Estimates for ideal, clean interfaces

ML-r2SCAN+rVV10 run on YbIn(100) on top of SrCN2(01-12) (remark: this method failed a lab check: work of separation) finished: interfacial work of separation = 0.78 J m⁻²
ML-r2SCAN+rVV10 run on TmMg(110) on top of Mg(0001) finished: interfacial work of separation = 1.67 J m⁻²
ML-r2SCAN+rVV10 run on P42/mnm RuO2(110) on P4/mmm TaRu(110) finished: interfacial work of separation = 4.43 J m⁻²
ML-r2SCAN+rVV10 run on Rh2P(100) on top of Zr3Te(110) finished: interfacial work of separation = 5.53 J m⁻²
ML-r2SCAN+rVV10 run on Sn(100) in contact with Sn-terminated SrSnO3(010) (remark: this method failed a lab check: a work of adhesion's change between two substrates) finished: interfacial work of separation = 1.09 J m⁻²
ML-r2SCAN+rVV10 run on HfB12(111) on top of OsAs2(010) (remark: this method failed a lab check: work of separation) finished: interfacial work of separation = 2.89 J m⁻²
ML-r2SCAN+rVV10 run on P63/mmc Pt2Si3(0001) on Pm-3m Cu3Au(111) finished: interfacial work of separation = 2.47 J m⁻²
ML-r2SCAN+rVV10 run on Fd-3m ScNi2(100) on P-6m2 NbN(10-10) finished: interfacial work of separation = 3.19 J m⁻²
ML-r2SCAN+rVV10 run on Hf2Si(101) on top of MnTe(10-12) (remark: this method failed a lab check: work of separation) finished: interfacial work of separation = 1.83 J m⁻²
ML-r2SCAN+rVV10 run on Co2AlSi2(0001) on top of CaWO4(112) (remark: this method failed a lab check: work of separation) finished: interfacial work of separation = 1.02 J m⁻²
ML-r2SCAN+rVV10 run on Ir(110) on top of Si(110) (remark: this method failed a lab check: work of separation) finished: interfacial work of separation = 5.2 J m⁻²
ML-r2SCAN+rVV10 run on PdAs2(110) on top of RbLuS2(10-14) (remark: this method failed a lab check: work of separation) finished: interfacial work of separation = 0.58 J m⁻²
ML-r2SCAN+rVV10 run on Fm-3m LaP(100) on P63mc AlN(10-10) finished: interfacial work of separation = 1.08 J m⁻²
ML-r2SCAN+rVV10 run on ferroelectric orthorhombic HfO2(100) on top of Li2CeP2(0001) finished: interfacial work of separation = 0.65 J m⁻²
ML-r2SCAN+rVV10 run on Pnnm Pd2B(110) on I41/amd TbAsO4(100) (remark: this method failed a lab check: work of separation) finished: interfacial work of separation = 0.83 J m⁻²
ML-r2SCAN+rVV10 run on YPt2(100) on top of TmMg(100) finished: interfacial work of separation = 3.75 J m⁻²
ML-r2SCAN+rVV10 run on NbPd3(112) on top of LaGaO3(110) (remark: this method failed a lab check: work of separation) finished: interfacial work of separation = 2.02 J m⁻²
ML-r2SCAN+rVV10 run on LaRh2(110) on top of TiAl3(112) finished: interfacial work of separation = 3.52 J m⁻²
ML-r2SCAN+rVV10 run on Pna21 MgGeN2(010) on P-31m CaSb2O6(10-12) finished: interfacial work of separation = 2.1 J m⁻²
ML-r2SCAN+rVV10 run on rhombohedral Ga2O3(0001) on top of BaAl2O4(0001) finished: interfacial work of separation = 2.3 J m⁻²
ML-r2SCAN+rVV10 run on Ta6S(001) on top of WC(10-11) finished: interfacial work of separation = 4.69 J m⁻²
ML-r2SCAN+rVV10 run on W2C(010) on top of rhombohedral Al2O3(01-12) (remark: this method failed a lab check: work of separation) finished: interfacial work of separation = 2.86 J m⁻²
ML-r2SCAN+rVV10 run on Na(110) in contact with MoC(10−11) (remark: this method has passed no lab check, and failed one on pairs that react) finished: interfacial work of separation = 1.32 J m⁻²
ML-r2SCAN+rVV10 run on P6/mmm YCu5(10-10) on Im-3m Mo(110) finished: interfacial work of separation = 3.39 J m⁻²